ML-r²SCAN predicts that RuO2 on top of AlN(0001) has a specific interfacial energy of -3.66 J m-2.